Surrogate-model predictions

Task: estimate the ML-DFT-HSE06 result for the Sr–N complex (Sr_Al–N_O) in theta-Al₂O₃.
Answer: binding energy Eb (positive = bound) for (N_O-Sr_Al)²⁻ from N_O⁻ + Sr_Al⁻ -1.01 eV

Task: estimate the surrogate DFT-HSE06 result for the P–Cu complex (P_O–Cu_Zr) in ordered Hf₀.₅Zr₀.₅O₂ (space group Pc) (an ordered alloy).
Answer: binding energy Eb (positive = bound) for (Cu_Zr-P_O)⁶⁺ from Cu_Zr⁻ + P_O⁷⁺ 3.67 eV

Q: What does ML-estimated DFT-HSE06 give for the Se–P complex (Se_C–P_C) in cubic diamond (C)?
A: The binding energy Eb (positive = bound) for (P_C-Se_C)³⁺ from P_C⁺ + Se_C²⁺ is -3.41 eV.

Q: What does estimated DFT-HSE06 give for the Ge–Al complex (Ge_Zn–Al_Zn) in cubic ZnS (remark: shallow levels aren't counted)?
A: The transition level ε(3+/+) measured from the VBM is 1.28 eV.

Task: estimate the ML-estimated DFT-HSE06 result for the Na–Li complex (Naᵢ–Li_Sn) in tetragonal rutile SnO₂ (remark: shallow levels aren't counted).
Answer: acceptor ionization energy (0/-) 0.87 eV

Q: What does ML-DFT-HSE06 give for O on As's site next to S on As's site in CuAu-I ordered InGaAs2 (space group P-4m2) (an ordered alloy) (remark: shallow levels aren't counted)?
A: The transition level ε(2+/0) measured from the VBM is 0.5 eV.

Task: estimate the ML-estimated DFT-HSE06 result for the vacancy–Cl complex (V_B–Cl_N) in hexagonal BN.
Answer: binding energy Eb (positive = bound) for (Cl_N-V_B)⁺ from Cl_N²⁺ + V_B⁻ 5.95 eV

Q: What does ML-estimated DFT-HSE06 give for diffusion of interstitial Pt in TiO₂ (space group I4₁/amd) (anatase, net charge +4)?
A: The migration barrier is 1.79 eV.

Q: What does estimated DFT-HSE06 give for a vacancy of N next to interstitial Co in wurtzite AlN (space group P63mc)?
A: The binding energy Eb (positive = bound) for (V_N-Coᵢ)⁰ from V_N⁰ + Coᵢ⁰ is 2.62 eV.

Q: What does surrogate DFT-HSE06 give for Al on Ge's site next to Si on Ge's site in alpha-quartz GeO2 (space group P3121)?
A: The binding energy Eb (positive = bound) for neutral defects is 0.17 eV.

Task: estimate the ML-estimated DFT-HSE06 result for the P–Li complex (P_O–Li_Mg) in MgO (space group Fm-3m).
Answer: binding energy Eb (positive = bound) for (Li_Mg-P_O)²⁺ from Li_Mg⁻ + P_O³⁺ 2.53 eV

Task: estimate the ML-DFT-HSE06 result for the Nb–Cl complex (Nb_Zr–Cl_O) in baddeleyite (ZrO₂).
Answer: binding energy Eb (positive = bound) for (Cl_O-Nb_Zr)⁰ from Cl_O⁺ + Nb_Zr⁻ 0.64 eV

Task: estimate the ML-predicted DFT-HSE06 result for the W–F complex (W_Sn–F_O) in alpha-SnO.
Answer: binding energy Eb (positive = bound) for n-type limit, EF = Ec 0.08 eV

Task: estimate the surrogate DFT-r2SCAN result for Bi migration by the vacancy mechanism in NiSi2 (space group Fm-3m) (fluorite-type, on Ni's site, paired with a vacancy of Ni).
Answer: migration barrier 3.49 eV

Task: estimate the ML-estimated DFT-HSE06 result for the Cu–Cl complex (Cuᵢ–Cl_Te) in sphalerite-type CdTe.
Answer: binding energy Eb (positive = bound) for (Cl_Te-Cuᵢ)²⁺ from Cl_Te⁺ + Cuᵢ⁺ -0.19 eV

Q: What does ML-estimated DFT-HSE06 give for As on Si's site next to interstitial H in ZrSiO4 (space group I41/amd)?
A: The binding energy Eb (positive = bound) for (As_Si-Hᵢ)⁰ from As_Si⁻ + Hᵢ⁺ is 1.54 eV.

Task: estimate the ML-estimated DFT-HSE06 result for an interstitial vanadium atom paired with an Al dopant on a Cu site in cuprite (Cu₂O).
Answer: binding energy Eb (positive = bound) for p-type limit, EF = Ev -1.83 eV

Q: What does ML-DFT-HSE06 give for Nb on In's site next to Si on O's site in bixbyite In2O3 (space group Ia-3)?
A: The binding energy Eb (positive = bound) for (Nb_In-Si_O)⁸⁺ from Nb_In²⁺ + Si_O⁶⁺ is -2.69 eV.

Q: What does estimated DFT-HSE06 give for the Be–Ge complex (Beᵢ–Ge_La) in A-La₂O₃ (remark: shallow levels aren't counted)?
A: The transition level ε(+/-) measured from the VBM is 3.91 eV.

Task: estimate the ML-DFT-HSE06 result for P on O's site next to Zr on Si's site in alpha-quartz SiO2 (space group P3221) (remark: shallow levels aren't counted).
Answer: transition level ε(3+/2+) measured from the VBM 1.16 eV

Q: What does ML-predicted DFT-HSE06 give for C on S's site next to Cu on W's site in 2H-WS2 (space group P63/mmc)?
A: The binding energy Eb (positive = bound) for neutral defects is 0.79 eV.

Task: estimate the estimated DFT-HSE06 result for the Mg–As complex (Mg_Si–As_Si) in 4H-SiC (space group P6₃mc).
Answer: binding energy Eb (positive = bound) for EF = Ev + Eg/2 0.9 eV

Task: estimate the ML-estimated DFT-HSE06 result for the K–Sn complex (Kᵢ–Sn_Ga) in alpha-GaN (remark: shallow levels aren't counted).
Answer: transition level ε(2+/0) measured down from the CBM 0.11 eV

Task: estimate the estimated DFT-HSE06 result for C on Zn's site next to Si on Zn's site in wurtzite ZnO (space group P63mc) (remark: shallow levels aren't counted).
Answer: transition level ε(2+/+) measured down from the CBM 0.21 eV